According to ML-r2SCAN+rVV10 with HSE06 band edges, the cubic YMg (110)/rhombohedral SrCeN₂ (101̄4) contact (remark: this method failed a lab check) has an n-type SBH of 0.3 eV.

At the ML-r2SCAN+rVV10 with HSE06 band edges level, the cubic Pd (110)/trigonal Mg₃Sb₂ (101̄1) contact (remark: this method failed a lab check) shows an n-type SBH of 0.3 eV.

At the ML-r2SCAN+rVV10 with HSE06 band edges level, the cubic SrMg (110)/tetragonal CaMoO₄ (112) contact (remark: this method failed a lab check) shows an n-type SBH of 0.3 eV.

At the ML-r2SCAN+rVV10 with HSE06 band edges level, the hexagonal Mg (0001)/cubic CaO (100) contact (remark: this method failed a lab check) shows an n-type SBH of 1.7 eV.